PtAuAl2 (Fm-3m); ML-r2SCAN meta-GGA; compression modulus: 171 GPa
Y3RhAl (C2/m); ML-r2SCAN meta-GGA; compression modulus: 64 GPa
Pb2ScOsO6 (Ima2); ML-r2SCAN meta-GGA; compression modulus: 134 GPa
Zr6Sn16RuMoO48 (P-31m); ML-r2SCAN meta-GGA; compression modulus: 211 GPa
Sr2ZnF6 (P-3m1); ML-r²SCAN+rVV10; compression modulus: 94 GPa
Zn2HfGeO6 (P21); ML-r2SCAN meta-GGA; compression modulus: 185 GPa
Cs4RbSnP3 (P2_1/c); ML-r²SCAN+rVV10; compression modulus: 18.2 GPa
Pu6Co9Ni3Ge4 (C2/m); ML-r²SCAN+rVV10; compression modulus: 120 GPa
AlZnCo11Cu2 (C2); ML-r2SCAN meta-GGA; compression modulus: 185 GPa
Li6Sr2PbO6 (R-3); ML-GGA-PBEsol; compression modulus: 83 GPa
InNi8Si8Te8 (R-3m); ML-r2SCAN meta-GGA; compression modulus: 41.9 GPa
HfS4 (Cmme); ML-r2SCAN meta-GGA; compression modulus: 31.1 GPa
KCu3Te3 (R-3); ML-r2SCAN meta-GGA; compression modulus: 29.1 GPa
Ca4RhH12 (Im-3m); ML-r2SCAN meta-GGA; compression modulus: 54 GPa
MnAu6Zn2 (C2/m); ML-r2SCAN meta-GGA; compression modulus: 134 GPa
Dy2Ge4AuF (Cm); ML-r2SCAN meta-GGA; compression modulus: 87 GPa
Rb3Li(BF4)4 (P2_1/m); ML-r2SCAN meta-GGA; compression modulus: 18.4 GPa
TmRh2P2 (I4/mmm); ML-r2SCAN meta-GGA; compression modulus: 180 GPa
Sr7Ti4CrMo2O19 (R3m); ML-r²SCAN+U; compression modulus: 169 GPa
Fe3Zn9O16 (I4_1md); ML-r²SCAN+U; compression modulus: 157 GPa
potassium trithiostannate (K2SnS3) (P-1); ML-r2SCAN meta-GGA; compression modulus: 17.2 GPa
Ti2FeO3(PO4) (P1); ML-r²SCAN+U; compression modulus: 148 GPa
HgZn2Te3 (Cc); ML-r²SCAN+rVV10; compression modulus: 49.2 GPa
Pr2BiAs (P-6m2); ML-r2SCAN meta-GGA; compression modulus: 62 GPa
Gd2MgCu2 (Cm); ML-r2SCAN meta-GGA; compression modulus: 58 GPa
PuIn4 (Imma); ML-r2SCAN meta-GGA; compression modulus: 54 GPa
ordered AgTe0.5Se0.5 (P2_1/m); ML-r2SCAN meta-GGA; compression modulus: 41.8 GPa
CaRhIr2B2 (Cmmm); ML-r2SCAN meta-GGA; compression modulus: 223 GPa
ScCo3Ge2 (C2/m); ML-r2SCAN meta-GGA; compression modulus: 141 GPa
Y7BiAt2I14 (C2/c); ML-r2SCAN meta-GGA; compression modulus: 12.4 GPa
NaSiNbO5 (P21/c); ML-r²SCAN+rVV10; compression modulus: 98 GPa
BaCaFe2C2 (P-1); ML-GGA-PBEsol; compression modulus: 74 GPa